* In (space group I4/mmm, #139), dilute solid solution of titanium: ML-r2SCAN heat of solution ΔH_sol from the pure element 0.28 eV
* PrF8P2(11-2) surface (space group C2/m, #12): ML-r2SCAN surface energy 0.08 J/m^2
* ZnSiN2 (space group Pna21), (010) surface: an ML model of the study of adsorption in HSE06 (starting from r²SCAN's structures) sulfur adsorption energy calculated with the HSE06 hybrid functional -0.11 eV
* AlInAs2 (001) (P-4m2) [zincblende (100)] contacted by osmium (10-10) (P63/mmc): ML-r²SCAN+rVV10 with HSE06 band edges (remark: this method failed a lab check) n-type barrier height 0.62 eV
* La2HfZnAg2O7 (space group P1, #1): ML-r2SCAN formation enthalpy -2.55 eV per atom
* VCu3Te2Se2 (space group P-1, #2): ML-r²SCAN+rVV10 Tr(κL)/3 of the isotopically pure material at 300 K (BTE, r2SCAN functional) 4.5 W/m·K
* ordered SrHg4Te3.75S1.25 (space group I-4m2, #119), missing tellurium atom (v_{Te}): ML-r²SCAN+rVV10 with HSE06 band edges (remark: further charges may be stable) ε(+1/0) − Ev 0.47 eV
* C10H13NO5 (space group P-1): ML-TASK estimated band-gap energy 3.58 eV
* LaNiIr2B (space group P4/mmm, #123): ML-r2SCAN unscreened plasma frequency 2.69 eV
* MgRuAu(116) surface (space group I4/mmm, #139): ML-r2SCAN electron work function 4.28 eV
* GePd2K(111) surface (space group Fm-3m, #225): ML-PBEsol electron work function 2.06 eV
* S39Se23Si38 glass: ML-r²SCAN+rVV10 (remark: a learned potential made the glass) formation energy per atom -0.48 eV per atom